These calculated values have been blurred a little, so none is exact.

Estimated work of separation with slabs frozen at the interface geometry for NiW on an amorphous ZrO2 substrate (remark: a learned potential made the glass) (approximate r2SCAN meta-GGA): 2.14 J m⁻².
Note on migration of the Zr_Ru–V_Ru pair in hcp Ru (P6_3/mmc, hexagonal): vacancy–solute binding energy (positive values indicate attraction) with approximate r2SCAN meta-GGA is 0.45 eV.
Approximate HSE06 hybrid DFT predicts the (2+/0) CTL above the VBM for the H_i–Sn_In pair in InGaZnO4 (P2/m, monoclinic, an ordered alloy) (remark: at or just beyond a band edge in HSE06) to be 3.27 eV.
For hexagonal AuSn(10-11) with a trigonal Zr5Te6(11-20) overlayer, the work of separation at the approximate r2SCAN+rVV10 level of theory is 1.46 J m⁻².
Modelling the S_O–F_O pair in monoclinic HfO2 (remark: a level of F_O–S_O may be missing) with approximate HSE06 hybrid DFT, one finds that the association energy for Fermi energy at mid-gap (positive = bound) is 0.33 eV.
The approximate HSE06 hybrid DFT association energy for neutral pair from neutral constituents (positive = bound) for the Ge_In–Ga_In pair in bixbyite In2O3 (Ia-3, cubic) is about -0.06 eV.
If approximate r2SCAN meta-GGA is used for Sr on Zr's site next to Ta on Zr's site in monoclinic ZrO2 (P21/c), the resulting (-/2-) CTL above the VBM is 3.94 eV.
For the work of separation of monoclinic InNbO4(11-1) with a monoclinic ZnWO4(111) overlayer, approximate r2SCAN+rVV10 yields 1.25 J m⁻².
The short answer is that the approximate HSE06 hybrid DFT association energy for Ca_Hf^{2-} + W_Hf^{0} → (Ca_Hf–W_Hf)^{2-} (positive = bound) for the W_Hf–Ca_Hf pair in m-HfO2 is 0.15 eV.
System: selenium occupying the arsenic site at the boundary between the In0.5Al0.5As layer and the underlying In0.5Ga0.5As(001) (1.44×10¹⁴ per cm²); functional: approximate r2SCAN meta-GGA; segregation energy E_seg from the In0.5Al0.5As interior: about -0.14 eV.
